compound & symmetry & system & method & remark & result \\
\hline
Hg0.3125Zn0.4375Cd0.25S/Hg0.5Zn0.5Se on Hg0.25Cd0.75S(001) & - & - & ML-HSE06 + spin-orbit coupling & this method failed a lab check & valence band step from the second layer to the first layer -0.49 eV \\
PbTi$_3$O$_8$ & Immm & - & ML-r2SCAN, averaged at 300 K, over all directions & - & mean hole effective mass m$_h$* 1.68 m0 \\
Re6RuFe & P-6m2 & - & ML-r²SCAN & - & predicted energy gap 0.00 eV \\
amorphous ZrO$_{1.45}$N$_{0.36}$ in contact with SiGe$_3$ & - & - & ML-r2SCAN with hybrid band edges & a learned potential made the glass; this method failed a lab check & conduction band offset (insulator relative to the semiconductor) 1.33 eV \\
Sr$_2$ZnTe$_3$ & Pnma & Zn on the Te site, in the growth limit that most favours this defect & ML-r2SCAN with HSE06 band edges & further charges may be stable & ΔH$_f$ (E$_F$ = E$_{VBM}$ + E$_g$/2) 2.39 eV \\
Zr$_3$Rh$_4$(14$\bar{5}$0) surface & R$\bar{3}$ & - & ML-r²SCAN & - & work function Φ 4.11 eV \\
LaAsSe(111) surface & P2$_1$/m & - & ML-r2SCAN+rVV10 & - & work function Φ 3.89 eV \\
a-Fe$_{61}$Mg$_9$P$_{30}$ & - & - & ML-r²SCAN & a learned potential made the glass & energy of formation -0.21 eV per atom \\